ML estimates for materials that may not exist.

crystal & space group & system & theory & remark & result \\
\hline
cubic BaO(100) on top of cubic MgSe(100) & - & - & ML-r²SCAN+rVV10 & this method failed a lab check & interfacial work of separation 0.78 J m-2 \\
Hf2GeO6 & P-31c & (0001) surface, from the bulk band edges & ML-r²SCAN & - & VBM depth below vacuum 8.03 eV \\
GaVO$_{4}$ & P3$_{1}$21 & - & ML-r²SCAN & - & static relative permittivity 6.34 \\
Al$_{4}$TiO$_{8}$ & C2/m & vanadium on the Ti site & ML-HSE & further charges may be stable & ε(-/0) − E$_{v}$ 2.93 eV \\
CsTlSb2Se4 & P21212 & - & ML-HSE & - & estimated band gap 1.73 eV \\
amorphous Ba57Co43 oxynitride with 22% N & - & - & ML-r²SCAN+rVV10 & a learned potential made the glass & energy of formation ΔE$_{f}$ -2.00 eV per atom \\
Sb$_{2}$W$_{3}$Se$_{5}$S$_{3}$O & C2/c & - & ML-r²SCAN and r²SCAN+rVV10 & - & static relative permittivity 16.6 \\
Zr8Sc4RuRh3 & Cmcm & - & ML-r²SCAN & - & formation energy from the elements -0.44 eV per atom \\
C$_{4}$H$_{6}$N$_{2}$O$_{6}$ & P$\bar{1}$ & - & ML-r²SCAN+rVV10 & - & formation energy from the elements -0.71 eV per atom \\
Au(111)/1L-arsenene contact & - & - & ML-r²SCAN+rVV10 with HSE06 band edges & this method failed a lab check & n-SBH 0.71 eV \\
CuMg2GaSe4 & I-42m & Cu vacancy, in the growth that favours it most & ML-r²SCAN with HSE06 band edges & further charges may be stable & defect formation energy at mid-gap 0.07 eV \\
Tl$_{2}$V$_{3}$FeO$_{10}$ & Fd$\bar{3}$m & - & ML-r²SCAN & - & bulk elastic modulus 81 GPa \\
melt-quenched amorphous Hf$_{28}$Ba$_{5.4}$Al$_{5}$O$_{47.5}$N$_{14.2}$ & - & - & ML-r²SCAN+rVV10 & a learned potential made the glass & energy of formation ΔE$_{f}$ -3.13 eV per atom \\
Mg$_{2}$Ti$_{5}$Ga$_{5}$Cu$_{8}$Sn$_{4}$ & R3m & - & ML-r²SCAN & - & bulk elastic modulus 110 GPa \\
La$_{2}$ScLuO & P222$_{1}$ & - & ML-r²SCAN & - & bulk elastic modulus 55 GPa \\
CsRb14Sn7F45 & P42/n & - & ML-r²SCAN & - & estimated band gap 5.81 eV \\